compound  functional  remark  hole barrier from the first layer into the second [eV]
InxGa1−xAs (x = 0.9375)/In0.6875Al0.3125As0.5625Sb0.4375 heterostructure, (001) orientation, at the in-plane lattice constant of InP  ML-HSE06+SOC  this method failed a lab check  -0.33
AlAs1−xSbx (x = 0.25)/InP heterostructure, (001) orientation, at the in-plane lattice constant of GaAs  ML-HSE06+SOC  this method failed a lab check  0.27
AlAs1−xSbx (x = 0.8125)/AlxGa1−xSb (x = 0.1875) heterostructure, (001) orientation, at the in-plane lattice constant of GaSb  ML-HSE06+SOC  this method failed a lab check  -0.45
AlxGa1−xN (x = 0.0625)/ZnO heterostructure, (0001) orientation, at the in-plane lattice constant of Al0.5Ga0.5N  ML-HSE06+SOC  this method failed a lab check  -0.16
InxAl1−xAs (x = 0.875)/In0.3125Al0.6875As0.375Sb0.625 heterostructure, (001) orientation, at the in-plane lattice constant of InAs  ML-HSE06+SOC  this method failed a lab check  -0.22
Ge1−xSnx (x = 0.09375)/GaAs heterostructure, (001) orientation, at the in-plane lattice constant of Si0.75Ge0.25  ML-HSE06+SOC  this method failed a lab check  0.80
GaAs1−xSbx (x = 0.9375)/In0.0625Al0.9375As0.125Sb0.875 heterostructure, (001) orientation, at the in-plane lattice constant of InAs  ML-HSE06+SOC  this method failed a lab check  0.45
InxAl1−xAs (x = 0.8125)/Zn0.125Mg0.875S0.3125Se0.6875 heterostructure, (001) orientation, at the in-plane lattice constant of GaAs  ML-HSE06+SOC  this method failed a lab check  1.95
Al0.75Ga0.25P/GaP on GaAs(001)  ML-HSE06+SOC  this method failed a lab check  -0.46
AlAs1−xPx (x = 0.3125)/In0.5Al0.5As0.875Sb0.125 heterostructure, (001) orientation, at the in-plane lattice constant of AlP0.75Sb0.25  ML-HSE06+SOC  this method failed a lab check  -0.83
Hg0.1875Cd0.8125S0.875Se0.125/Cd0.4375Mg0.5625Se on InP(110)  ML-HSE06+SOC  this method failed a lab check  0.02
AlAs1−xPx (x = 0.1875)/In0.5Al0.125Ga0.375As0.8125Sb0.1875 heterostructure, (001) orientation, at the in-plane lattice constant of GaAs  ML-HSE06+SOC  this method failed a lab check  -1.05
AlAs1−xSbx (x = 0.375)/AlxGa1−xAs (x = 0.0625) heterostructure, (001) orientation, at the in-plane lattice constant of InP  ML-HSE06+SOC  this method failed a lab check  -0.23
InP1−xSbx (x = 0.125)/InxAl1−xAs (x = 0.75) heterostructure, (001) orientation, at the in-plane lattice constant of GaSb  ML-HSE06+SOC  this method failed a lab check  0.00
InxAl1−xAs (x = 0.8125)/Ge1−xSnx (x = 0.03125) heterostructure, (001) orientation, at the in-plane lattice constant of GaSb  ML-HSE06+SOC  this method failed a lab check  -0.78
In0.625Al0.375As0.75P0.25/Al0.625Ga0.375As0.4375Sb0.5625 on InP(001)  ML-HSE06+SOC  this method failed a lab check  -0.49